Estimated by a model fitted to DFT

[surrogate HSE06] m-zirconia, In-H pair (In_Zr–H_i) (remark: shallow levels aren't counted): (0/2−) level relative to the valence band maximum = 4.27 eV
[surrogate HSE06] ferroelectric orthorhombic hafnium oxide, Al-P pair (Al_Hf–P_O) (remark: shallow levels aren't counted): (0/2−) level relative to the valence band maximum = 3.07 eV
[ML-estimated HSE06] rutile germanium dioxide, C-In pair (C_Ge–In_Ge) (remark: shallow levels aren't counted): (0/−) level relative to the valence band maximum = 0.86 eV
[surrogate HSE06] zinc-blende SiGe, Ag-H pair (Ag_Ge–H_i), an ordered alloy (remark: shallow levels aren't counted): (0/−) level relative to the valence band maximum = 0.56 eV
[ML-estimated HSE06] monoclinic gallium oxide, Cd-Mo pair (Cd_Ga–Mo_Ga) (remark: shallow levels aren't counted): (0/−) level relative to the valence band maximum = 3.59 eV
[estimated HSE06] α-alumina [R-3c], Cl-Cr pair (Cl_O–Cr_i) (remark: shallow levels aren't counted): (2+/+) level relative to the valence band maximum = 4.7 eV
[estimated HSE06] HfZrO4 [Pc], Ga on Hf's site next to Mn on Zr's site, an ordered alloy (remark: shallow levels aren't counted): (3+/2+) level relative to the valence band maximum = 0.31 eV
[ML-HSE06] aluminum nitride, P-Sc pair (P_N–Sc_Al) (remark: shallow levels aren't counted): (+/0) level relative to the valence band maximum = 1.16 eV